Approximate values from a learned model for known or invented materials.

With ML-r²SCAN, we obtain for Ag1 Li1 Mg8 Te12 Y2 (P1, #1) a mean lattice thermal conductivity with one isotope of each element at 300 K by the Boltzmann equation in r2SCAN of 1.01 W/(m K).
Calculations on K1 Sb1 Zn1 (P6_3/mmc, #194) (temperature: 300) with ML-r²SCAN yield a mean lattice thermal conductivity with one isotope of each element at 300 K by the Boltzmann equation in r2SCAN of 3.17 W/(m K).
With ML-r²SCAN, we obtain for Cs1 H4 Li1 Na2 (Cmcm, #63) (temperature: 300) a mean lattice thermal conductivity with one isotope of each element at 300 K by the Boltzmann equation in r2SCAN of 1.87 W/(m K).
With ML-r²SCAN+U, we obtain for Ni1 O3 Tc1 (P-42m, #111) (at 300 K) an isotopically pure lattice thermal conductivity of 13.8 W/(m K).
With ML-r²SCAN, we obtain for Na2 Pt1 Se2 (Cmc2_1, #36) (at 300 K) an isotopically pure lattice thermal conductivity of 1.93 W/(m K).
Calculations on tantalum nitride (I4_1md, #109) (at 300 K) with ML-r²SCAN yield an isotopically pure lattice thermal conductivity of 185 W/(m K).
With ML-r²SCAN, we obtain for S24 Te16 V5 Y15 Zn10 (P2_1/m, #11) (at 300 K) an isotopically pure lattice thermal conductivity of 1.79 W/(m K).
Calculations on Cu1 Na2 Se4 V1 (P-42m, #111) (temperature: 300) with ML-r²SCAN yield a mean lattice thermal conductivity with one isotope of each element at 300 K by the Boltzmann equation in r2SCAN of 1.11 W/(m K).
With ML-r²SCAN+rVV10, we obtain for Rb2 Se4 Sr1 U1 (P2/m, #10) (temperature: 300) a mean lattice thermal conductivity with one isotope of each element at 300 K by the Boltzmann equation in r2SCAN of 2.15 W/(m K).
With ML-r²SCAN+rVV10, we obtain for K2 Sr2 Te3 (R-3m, #166) (at 300 K) an isotopically pure lattice thermal conductivity of 2.04 W/(m K).
With ML-r²SCAN+rVV10, we obtain for YVCr2I4 (P-3m1) (temperature: 300) a mean lattice thermal conductivity with one isotope of each element at 300 K by the Boltzmann equation in r2SCAN of 2.21 W/(m K).
Calculations on La1 O6 Sb1 Ti1 (P2/c, #13) (at 300 K) with ML-r²SCAN yield an isotopically pure lattice thermal conductivity of 4.0 W/(m K).
With ML-r²SCAN, we obtain for Al1 As4 Ga1 K4 Rb2 (I2_12_12_1, #24) a mean lattice thermal conductivity with one isotope of each element at 300 K by the Boltzmann equation in r2SCAN of 0.63 W/(m K).
Calculations on Ba1 Ge7 P10 (P1, #1) (at 300 K) with ML-r²SCAN yield an isotopically pure lattice thermal conductivity of 2.89 W/(m K).
Calculations on Mg13Se7S6 (R-3m) (at 300 K) with ML-r²SCAN+rVV10 yield an isotopically pure lattice thermal conductivity of 4.2 W/(m K).
With ML-r²SCAN+rVV10, we obtain for aluminum oxyfluoride (Cmcm, #63) (at 300 K) an isotopically pure lattice thermal conductivity of 20.9 W/(m K).
Calculations on Cs2ZnSnSe4 (I-42m) with ML-r²SCAN+rVV10 yield a mean lattice thermal conductivity with one isotope of each element at 300 K by the Boltzmann equation in r2SCAN of 1.41 W/(m K).
With ML-r²SCAN, we obtain for F2 Mg1 S2 Sr2 (P-4m2, #115) (at 300 K) an isotopically pure lattice thermal conductivity of 5.0 W/(m K).
With ML-r²SCAN, we obtain for LiBeP (P1) (temperature: 300) a mean lattice thermal conductivity with one isotope of each element at 300 K by the Boltzmann equation in r2SCAN of 7.9 W/(m K).
With ML-r²SCAN, we obtain for Sr3InP3 (Pnma) (temperature: 300) a mean lattice thermal conductivity with one isotope of each element at 300 K by the Boltzmann equation in r2SCAN of 1.95 W/(m K).
With ML-r²SCAN, we obtain for Ge1 Pt1 Se1 (P2_13, #198) (temperature: 300) a mean lattice thermal conductivity with one isotope of each element at 300 K by the Boltzmann equation in r2SCAN of 17.6 W/(m K).
Calculations on Mn5 O12 V4 (C2/c, #15) (at 300 K) with ML-r²SCAN+U yield an isotopically pure lattice thermal conductivity of 8.4 W/(m K).
Calculations on C1 P4 S6 Sc2 Te1 (R-3m, #166) (at 300 K) with ML-r²SCAN yield an isotopically pure lattice thermal conductivity of 4.5 W/(m K).
Calculations on Ca3 S4 Zn1 (P6_3cm, #185) with ML-r²SCAN yield a mean lattice thermal conductivity with one isotope of each element at 300 K by the Boltzmann equation in r2SCAN of 3.3 W/(m K).